About these data: all values are estimated by a machine-learned model of the named method and are neither calculated nor measured. Some random noise has been added.

The entry for the Pd(001)/CdF₂(111) (fluorite structure) stack with 0.60 ML of boron between the layers (remark: not checked against measurements) records the ML-predicted DFT (r2SCAN) relaxed work of adhesion as 0.5 J m-2.
Turning to the Sn(100)/PdCoO₂(011̄2) (delafossite structure) boundary decorated with oxygen at 1.9 atoms per nm² (remark: not checked against measurements), the ML-predicted DFT (r2SCAN) relaxed adhesion energy (work per area to split the interface, minimized over which surface keeps the impurity) amounts to about 1.3 J m-2.
Method: ML-predicted DFT (r2SCAN); property: relaxed separation work; structure: Ag(111) deposited over 3.5e14 chlorine atoms per square centimetre on Si-terminated V₃Si(111) (A15 structure) (remark: not checked against measurements); value: 0.4 J m-2.
Method: ML-predicted DFT (r2SCAN); property: interfacial work of separation; structure: the RuAl(110)/IrO₂(110) (rutile structure) interface after the addition of hydrogen at a dose of 6.7e14 cm^-2 (remark: not checked against measurements); value: about 1.6 J m-2.
For the Cd(0001)/CaO(110) (rock salt structure) interface with an amount of silicon equivalent to 0.93 ML (remark: not checked against measurements), the work of separation expected from ML-predicted DFT (r2SCAN) is 0.97 J m-2.
Within ML-predicted DFT (r2SCAN), the relaxed work of separation (cost per unit area of detaching the film, with the impurity on the more favourable face) for ZrSiO₄(101) (zircon structure) coated with Rh(001), with 7.6 atoms/nm² of carbon at the boundary (remark: not checked against measurements) comes to about 0.9 J m-2.
For reference, the ML-predicted r²SCAN+rVV10 interfacial work of separation (both surfaces relaxed, impurity retained by the one that binds it more strongly) for the Mo(110)/KCl(001) (rock salt structure) interface with 11.8 atoms of aluminum per square nanometre (remark: this method failed a lab check: a work of adhesion's change between two substrates) is about 0.63 J m-2.
Method: ML-predicted DFT (r2SCAN); property: interfacial work of separation; structure: an overlayer of Pb(001) on YF₃(001) (β-YF3 structure) with an amount of manganese equivalent to 1.80 ML at the buried interface (remark: not checked against measurements); value: about 0.5 J m-2.
The ML-predicted r²SCAN+rVV10 data give the work of separation for the Rh(001)/Ti₂N(111) (anti-rutile structure) interface with 3/4 ML of carbon (remark: this method has passed no lab check, and failed one on pairs that react) as about 3.9 J m-2.
In the ML-predicted DFT (r2SCAN) description of the Y(0001)-on-Ta-terminated Ta₂B(001) (CuAl2 structure) interface carrying 1.2e15 atoms/cm² of manganese (remark: not checked against measurements), the relaxed work of separation is 3.93 J m-2.
Going by ML-predicted DFT (r2SCAN), the relaxed separation work for MgGa₂O₄(001) (spinel structure) covered first with 5.1e14 atoms/cm² of carbon and then with Pt(111) (remark: not checked against measurements) should be 0.5 J m-2.
If ML-predicted r²SCAN+rVV10 is used for Pd(111)/SiO₂(101) (α-cristobalite structure) with 1.2e15 atoms/cm² of hydrogen between film and substrate (remark: this method failed a lab check: a work of adhesion's change between two substrates), the resulting interfacial work of separation is 0.5 J m-2.
ML-predicted r²SCAN+rVV10 predicts the work of separation for the In(101)/TaN(110) (rock salt structure) interface after the addition of 1.1e15 oxygen atoms per square centimetre (remark: this method has passed no lab check, and failed one on pairs that react) to be 0.5 J m-2.
Modelling an overlayer of Cu(001) on V₂O₅(001) (shcherbinaite structure) with 0.55 ML of nitrogen at the buried interface (remark: this method failed a lab check: a work of adhesion's change between two substrates) with ML-predicted r²SCAN+rVV10, one finds that the relaxed interfacial work of separation is 0.4 J m-2.
ML-predicted DFT (r2SCAN) work of separation after relaxation for Cd(0001) on LiNbO₃(112̄0) (lithium niobate structure) with phosphorus at 0.73 monolayer coverage trapped beneath the film (remark: not checked against measurements): about 0.3 J m-2.
Next is the Sb(0001)/SrF₂(111) (fluorite structure) stack with nitrogen at 3.1 atoms per nm² between the layers (remark: not checked against measurements), where ML-predicted DFT (r2SCAN) puts the work of separation after relaxation at about 0.1 J m-2.
Next is MgF₂(101) (rutile structure) covered first with oxygen at a dose of 9.8e14 cm^-2 and then with Be(0001) (remark: this method failed a lab check: a work of adhesion's change between two substrates), where ML-predicted r²SCAN+rVV10 puts the interfacial work of separation (both surfaces relaxed, impurity retained by the one that binds it more strongly) at 0.67 J m-2.
For a system consisting of MoB₂(011̄2) (rhombohedral MoB₂ structure) coated with Tl(0001), with 9.3 atoms of chlorine per square nanometre at the boundary (remark: this method has passed no lab check, and failed one on pairs that react), the ML-predicted r²SCAN+rVV10 relaxed work of separation (cost per unit area of detaching the film, with the impurity on the more favourable face) is 1.1 J m-2.
